formula & symmetry & method & formation energy [eV per atom] \\
\hline
Zr3SiCN & P-3m1 & ML-r2SCAN & -1.20 \\